Estimates for ideal, clean interfaces

Pt(001) on Pd2Si(0001) (Fe2P structure) by ML-predicted r2SCAN+rVV10 (remark: this method has passed no lab check, and failed one on pairs that react) => work of separation 3.9 J/m²